rhombohedral YI₃(0001)/monoclinic Sr₂B₂O₅(001) interface; ML-r²SCAN+rVV10 with HSE06 band edges; valence band offset of YI₃ with respect to Sr₂B₂O₅: -0.4 eV
amorphous Si95Co5 oxide; ML-r²SCAN+rVV10 (remark: a learned potential made the glass); formation energy per atom (E_form): -2.9 eV atom⁻¹
trigonal GaHgSBr in P3m1, trigonal; ML-r²SCAN+rVV10; ΔEf: -0.6 eV atom⁻¹
(131)-oriented orthorhombic Ca₃As₄ surface in Fdd2, orthorhombic; ML-r2SCAN; surface energy γ: 0.6 J/m^2
(010)-oriented monoclinic OsRhYS₅ surface in C2/m, monoclinic, from the bulk band edges; ML-HSE06; valence band maximum below the vacuum level: 5.6 eV
non-crystalline Bi₀.₄₇Ta₀.₂₇Ge₀.₁₄La₀.₁₂O₁.₈₄; ML-r²SCAN+rVV10 (remark: a learned potential made the glass); formation energy per atom (E_form): -2.3 eV atom⁻¹
hexagonal TaS₂(0001)/orthorhombic CaTiO₃(100) Schottky contact; ML-r²SCAN+rVV10 with HSE06 band edges (remark: this method failed a lab check); Schottky barrier height for electrons: 2.2 eV
NiAl/AlGaN₂(101̄0); ML-r²SCAN with HSE06 band edges (remark: this method failed a lab check); Schottky barrier height for electrons: 1.9 eV
Zr2FeAu in P4/mmm; ML-r2SCAN (remark: without LO-TO splitting); top zone-centre optical mode: 216 cm-1
monoclinic ZrCe₂Ca₃P₆ in C2/m, monoclinic, 300 K; ML-r²SCAN+rVV10; lattice contribution to thermal conductivity in the isotopically pure limit: 9 W m-1 K-1
(010)-oriented orthorhombic scandium chromite surface in Pnma, orthorhombic, from the bulk band edges; ML-r2SCAN; valence band maximum below the vacuum level: 5.0 eV
rhombohedral Sr₅Rb₂F₁₂ in R3̄m, rhombohedral; ML-r²SCAN+rVV10; shear modulus μ: 23 GPa